ML-r²SCAN+rVV10 gives ML SnS₂ in contact with TaS₂ an energy per unit area to separate the interface into unrelaxed slabs of 0.24 J/m2. ML-r²SCAN+rVV10 predicts that Nd₂BaS₄ (space group Pnma) has an elastic shear modulus of 30.3 GPa. ML-DFT-r2SCAN gives crystalline Pt₃Nb/amorphous ZrO₂, with 2 O/nm² at the interface (remark: a learned potential made the glass) a work per unit area to separate the interface without relaxation of 3.53 J/m2. ML-DFT-r2SCAN predicts that CaLa₂BaO₅ (space group Immm) (remark: without LO-TO splitting) has a highest Γ-point phonon frequency of 595 cm-1.